ML estimates for real and hypothetical materials (not calculations):

formula; space group; system; functional; remark; result
cubic TiN(100)/cubic VIr3(100) stack; -; -; ML-r2SCAN+rVV10; this method failed a lab check; work of separation per unit area 3.18 J m-2
P42/mnm SnO2(100) on P4/nmm AcOBr(001); -; -; ML-r2SCAN+rVV10; this method failed a lab check; work of separation per unit area 0.35 J m-2
monolayer MoS2 on Cu3Au(111); -; -; ML-r2SCAN+rVV10; -; rigid work of separation 0.84 J m-2
PbTiO3/AgNbO3 interface, (001) orientation, at the in-plane lattice constant of PrScO3; -; -; an ML model of a dielectric-dependent hybrid + spin-orbit coupling; this method failed a lab check; VBM of PbTiO3 relative to AgNbO3 0.26 eV
Cd(0001)/α-cristobalite-structured SiO2(001) interface; -; -; ML-r2SCAN+rVV10; this method failed a lab check; interface separation energy 1.09 J m-2
RaMnO2; R-3m; -; ML-r2SCAN; -; optical dielectric constant 4.79
ordered ZrGe0.125Si0.875; P-1; migration of the Si vacancy, path: the easiest; ML-r2SCAN on a learned potential's paths; -; activation energy for migration 1.14 eV
CuGa3O6; Pc; -; ML-PBEsol+U; -; static k value 18.6
CaIn2P2; P63/mmc; neutral point defect V(In), in the indium-rich limit; ML-r2SCAN+rVV10; -; formation energy 2.56 eV
amorphous Sb20Te36Se8S36 (at.%); -; -; ML-r2SCAN+D3; a learned potential made the glass; formation energy E_f -0.04 eV atom⁻¹
LaHf2Ag6; P6/mmm; (11-26)-oriented surface; ML-PBEsol; -; workfunction 3.77 eV
Ti2CrCoPt2Al2; P-4m2; -; ML-r2SCAN; -; ω_p 2.61 eV